Properties predicted by machine learning (not first-principles results)

SnBi$_{12}$O$_{20}$ [I23, No. 197], Li interstitial defect | an ML model of the study of a defect (r²SCAN, against HSE06's band edges) (remark: further charges may be stable) | defect formation energy E$_f$ (E$_F$ at midgap, most favorable chemical potentials): 0.5 eV
ScY$_3$O$_6$ [R$\bar{3}$, No. 148], Sc-site Zr, in the growth that favours it most | ML-r²SCAN with HSE06 band edges (remark: further charges may be stable) | formation energy ΔE$_f$ with the Fermi level at the center of the bandgap: -1.4 eV
In$_4$Sc$_2$O$_9$ [P$\bar{3}$c1, No. 165], H interstitial defect | an ML model of the study of a defect (r²SCAN, against HSE06's band edges) (remark: further charges may be stable) | defect formation energy E$_f$ (E$_F$ at midgap, most favorable chemical potentials): 0.2 eV
ZnBa$_2$N$_2$ [I4/mmm, No. 139], vacancy on the N sublattice, in the growth that favours it most | ML-r²SCAN with HSE06 band edges (remark: further charges may be stable) | formation energy ΔE$_f$ with the Fermi level at the center of the bandgap: -0.3 eV
Zn$_4$CdSe$_4$S [Imm2, No. 44], S-site P, in the growth that favours it most | ML-r²SCAN with HSE06 band edges (remark: further charges may be stable) | formation energy ΔE$_f$ with the Fermi level at the center of the bandgap: 0.6 eV
Sn$_4$Sr$_4$O$_{11}$ [P1, No. 1], Cu interstitial defect | an ML model of the study of a defect (r²SCAN, against HSE06's band edges) (remark: further charges may be stable) | defect formation energy E$_f$ (E$_F$ at midgap, most favorable chemical potentials): 2.5 eV
BaSr3O4 [Cmmm], La on Sr's site, in the growth that favours it most | ML-r²SCAN with HSE06 band edges (remark: further charges may be stable) | formation energy ΔE$_f$ with the Fermi level at the center of the bandgap: -1.7 eV
SnSb$_4$Se$_7$ [P2$_1$/m, No. 11], Sn-on-Sb antisite, in the growth that favours it most | ML-r²SCAN with HSE06 band edges (remark: further charges may be stable) | formation energy ΔE$_f$ with the Fermi level at the center of the bandgap: 0.0 eV
FeTiTe [F-43m], Sb on Te's site, in the growth that favours it most | ML-r²SCAN with HSE06 band edges (remark: further charges may be stable) | formation energy ΔE$_f$ with the Fermi level at the center of the bandgap: 0.0 eV
Be$_3$ZnSe$_4$ [P$\bar{4}$3m, No. 215], Se-site P, in the growth that favours it most | ML-r²SCAN with HSE06 band edges (remark: further charges may be stable) | formation energy ΔE$_f$ with the Fermi level at the center of the bandgap: 0.3 eV
Nb$_2$Ba$_2$Si$_6$As$_8$O$_7$ [P321, No. 150], vacancy on the Si sublattice, in the growth that favours it most | ML-r²SCAN with HSE06 band edges (remark: further charges may be stable) | formation energy ΔE$_f$ with the Fermi level at the center of the bandgap: 3.3 eV
NbMg$_2$LaN$_4$ [Pmn2$_1$, No. 31], N-site C, in the growth that favours it most | ML-r²SCAN with HSE06 band edges (remark: further charges may be stable) | formation energy ΔE$_f$ with the Fermi level at the center of the bandgap: 1.8 eV
LaAgTe2 [P3m1], Ag on La's site, in the growth that favours it most | ML-r²SCAN with HSE06 band edges (remark: further charges may be stable) | formation energy ΔE$_f$ with the Fermi level at the center of the bandgap: 0.5 eV
K2GeF6 [P-3m1], Ag on F's site, in the growth that favours it most | ML-r²SCAN with HSE06 band edges (remark: further charges may be stable) | formation energy ΔE$_f$ with the Fermi level at the center of the bandgap: 2.1 eV
W$_2$IrRh$_3$O$_{12}$ [Cmm2, No. 35], vacancy on the Rh sublattice, in the growth that favours it most | ML-r²SCAN with HSE06 band edges (remark: further charges may be stable) | formation energy ΔE$_f$ with the Fermi level at the center of the bandgap: 1.6 eV
NbK$_3$Se$_4$ [Pnma, No. 62], Nb-site Au, in the growth that favours it most | ML-r²SCAN+rVV10 with HSE06 band edges (remark: further charges may be stable) | formation energy ΔE$_f$ with the Fermi level at the center of the bandgap: 1.3 eV